ML-r2SCAN+rVV10 gives C12H16F6P2O4V2 [P-1] a CB1–CB2 separation within the CBM spin channel of 0.0 eV.
ML-r2SCAN+U predicts that SbNiO3 [R3] has a CB1–CB2 separation within the CBM spin channel of 1.7 eV.
ML-r2SCAN+U predicts that CuCoSeO6 [Pc] has a CB1–CB2 separation within the CBM spin channel of 0.0 eV.
ML-r2SCAN+U predicts that GaCoO3 [P2_1/c] has a CB1–CB2 separation within the CBM spin channel of 0.0 eV.
ML-DFT (r2SCAN) gives Sr2PuHfS6 [R-3] a CB1–CB2 separation within the CBM spin channel of 0.0 eV.
ML-r2SCAN+rVV10 predicts that C10H13N2O7Re [C2] has a CB1–CB2 separation within the CBM spin channel of 0.0 eV.
ML-DFT (r2SCAN) predicts that Sr2Cu2TeO6Br2 [P2_1/c] has a CB1–CB2 separation within the CBM spin channel of 0.0 eV.
ML-DFT (r2SCAN) predicts that La2MnIrO6 [R-3] has a CB1–CB2 separation within the CBM spin channel of 1.5 eV.
ML-r2SCAN+rVV10 predicts that RbCeHgS3 [Cmcm] has a CB1–CB2 separation within the CBM spin channel of 0.3 eV.
ML-r2SCAN+U gives cobalt oxide hydroxide [P2_1/c] a CB1–CB2 separation within the CBM spin channel of 0.0 eV.
ML-DFT (r2SCAN) gives Na2Mn2Se3 [P-1] a CB1–CB2 separation within the CBM spin channel of 0.0 eV.
ML-r2SCAN+rVV10 gives Cs3Ru2Cl9 [P6_3/mmc] a CB1–CB2 separation within the CBM spin channel of 0.0 eV.
ML-r2SCAN+U predicts that Ba3CoNbO7 [P1] has a CB1–CB2 separation within the CBM spin channel of 0.2 eV.
ML-r2SCAN+U+rVV10 predicts that VGaCO7 [P1] has a CB1–CB2 separation within the CBM spin channel of 0.0 eV.
ML-DFT (r2SCAN) predicts that PuTh3As8O26 [C2/m] has a CB1–CB2 separation within the CBM spin channel of 0.0 eV.
ML-r2SCAN+U gives BaTi2NiBi2C2O12 [P2_12_12_1] a CB1–CB2 separation within the CBM spin channel of 0.0 eV.
ML-r2SCAN+rVV10 gives K2BaPuTe4 [P2/m] a CB1–CB2 separation within the CBM spin channel of 0.0 eV.
ML-r2SCAN+U gives cubic Rb2KCrF6 a CB1–CB2 separation within the CBM spin channel of 0.1 eV.
ML-r2SCAN+U gives K4AcNi3RuO9 [Ama2] a CB1–CB2 separation within the CBM spin channel of 0.0 eV.
ML-r2SCAN+rVV10 gives Sn14H18N12NiO8 [P-1] a CB1–CB2 separation within the CBM spin channel of 0.2 eV.
ML-r2SCAN+rVV10 gives Tl2NpScS4 [P2/m] a CB1–CB2 separation within the CBM spin channel of 0.0 eV.
ML-r2SCAN+rVV10 gives C20H8Cl12Sc2O8Ni2 [P-1] a CB1–CB2 separation within the CBM spin channel of 0.1 eV.
ML-DFT (r2SCAN) gives Mn3H4As2O8 [P-3] a CB1–CB2 separation within the CBM spin channel of 0.6 eV.
ML-DFT (r2SCAN) predicts that YFe2CuF9 [P3] has a CB1–CB2 separation within the CBM spin channel of 1.5 eV.